Rough figures, taken from calculations and perturbed at random

At the approximate HSE level, substitutional Ba on the Hf site neighboring substitutional Si on the Hf site (BaHf–SiHf) in m-hafnium(IV) oxide (remark: the host may rearrange around Ba_Hf–Si_Hf(+1); a lower state of Ba_Hf–Si_Hf(+1) may be missing; the host may rearrange around Ba_Hf–Si_Hf(0)) shows a (+1/0) defect level above the top of the valence band of 0.61 eV.
At the approximate HSE level, substitutional C on the Ga site neighboring substitutional Mg on the Ga site (CGa–MgGa) in gallium mononitride (GaN) shows a (+1/0) defect level above the top of the valence band of 1.26 eV.
At the approximate HSE level, substitutional Zn on the Ga site neighboring the Li interstitial (Zn_Ga–Li_i) in beta-gallium sesquioxide (space group C2/m, monoclinic) shows a (+2/+1) defect level above the top of the valence band of 0.35 eV.
At the approximate HSE level, B on C's site next to interstitial F in 4H-SiC (space group P63mc) shows a (+1/0) defect level above the top of the valence band of 0.37 eV.
At the approximate HSE level, substitutional P on the Ge site neighboring a Si vacancy (PGe–VSi) in zinc-blende Si0.5Ge0.5 (space group F-43m, cubic) (modeled as an ordered alloy) shows a (+1/0) defect level above the top of the valence band of -0.33 eV.
At the approximate HSE level, a B-on-N antisite defect neighboring substitutional C on the N site (BN–CN) in h-boron nitride (space group P63/mmc, hexagonal) (remark: B_N–C_N(+3) may not be converged) shows a (+3/+1) defect level above the top of the valence band of 0.27 eV.
At the approximate HSE level, substitutional Y on the Al site (YAl) in alpha-aluminum(III) oxide shows a (+1/0) defect level above the top of the valence band of 0.89 eV.
According to approximate HSE, a substitutional S dopant neighboring the Cl interstitial (S_Si–Cl_i) in elemental silicon (Si) (remark: the host may rearrange around S_Si–Cl_i(-1); at or just beyond a band edge in HSE06) has a (0/−1) defect level above the top of the valence band of 1.33 eV.
According to approximate HSE, substitutional Al on the Zr site neighboring substitutional Ca on the Zr site (AlZr–CaZr) in baddeleyite (zirconium(IV) oxide) (remark: the host may rearrange around Al_Zr–Ca_Zr(-1)) has a (−1/−3) defect level above the top of the valence band of 1.52 eV.
At the approximate HSE level, substitutional Zr on the Al site neighboring a N vacancy (ZrAl–VN) in aluminium nitride (AlN) shows a (+1/0) defect level above the top of the valence band of 3.25 eV.
At the approximate HSE level, Al on Zn's site next to a vacancy of S in zinc-blende ZnS (space group F-43m) shows a (+1/−1) defect level above the top of the valence band of 3.21 eV.
At the approximate HSE level, Al on C's site next to N on C's site in C (space group Fd-3m) shows a (−1/−2) defect level above the top of the valence band of 4.55 eV.
At the approximate HSE level, substitutional Ca on the La site neighboring substitutional Si on the Al site (CaLa–SiAl) in rhombohedral lanthanum aluminium oxide (space group R-3c, rhombohedral) shows a (+1/0) defect level above the top of the valence band of 0.42 eV.
According to approximate HSE, a Si-on-N antisite defect neighboring substitutional Ti on the Si site (SiN–TiSi) in beta-trisilicon tetranitride has a (+3/+2) defect level above the top of the valence band of 2.08 eV.
At the approximate HSE level, substitutional La on the Zr site neighboring substitutional La on the Zr site (LaZr–LaZr) in zircon (ZrSiO4) shows a (+2/0) defect level above the top of the valence band of -0.16 eV.
According to approximate HSE, Al on La's site next to a vacancy of O in hexagonal La2O3 (space group P-3m1) has a (0/−1) defect level above the top of the valence band of 4.26 eV.
At the approximate HSE level, C on Si's site next to a vacancy of Si in α-quartz SiO2 (space group P3221) (remark: C_Si–v_Si(0) may not be converged; the host may rearrange around C_Si–v_Si(-1); C_Si–v_Si can rearrange into a lower defect) shows a (0/−1) defect level above the top of the valence band of 4.12 eV.
At the approximate HSE level, a vacancy of Zn next to a vacancy of Zn in ZnTe (space group F-43m) (remark: v_Zn–v_Zn can rearrange into a lower defect) shows a (−3/−4) defect level above the top of the valence band of 1.27 eV.
According to approximate HSE, substitutional Al on the Zr site neighboring substitutional Mg on the Hf site (AlZr–MgHf) in ordered Hf0.5Zr0.5O2 (space group Pc, monoclinic) (modeled as an ordered alloy) (remark: the host may rearrange around Al_Zr–Mg_Hf(0); the host may rearrange around Al_Zr–Mg_Hf(-1); Al_Zr–Mg_Hf can rearrange into a lower defect) has a (0/−1) defect level above the top of the valence band of 1.1 eV.
At the approximate HSE level, substitutional Hf on the In site neighboring substitutional Zn on the In site (HfIn–ZnIn) in bixbyite diindium trioxide (space group Ia-3, cubic) shows a (+1/0) defect level above the top of the valence band of 0.52 eV.
At the approximate HSE level, substitutional Cu on the Zn site neighboring substitutional Ga on the Zn site (CuZn–GaZn) in zinc monoxide (ZnO) shows a (+1/0) defect level above the top of the valence band of 2.34 eV.
According to approximate HSE, substitutional P on the Ge site neighboring the H interstitial (P_Ge–H_i) in alpha-quartz germanium(IV) oxide (space group P3121, trigonal) (remark: the host may rearrange around P_Ge–H_i(0)) has a (+2/0) defect level above the top of the valence band of 4.29 eV.
At the approximate HSE level, substitutional Zn on the Y site (ZnY) in cubic yttrium sesquioxide (remark: the host may rearrange around Zn_Y(+1); the host may rearrange around Zn_Y(+2)) shows a (+2/+1) defect level above the top of the valence band of -0.1 eV.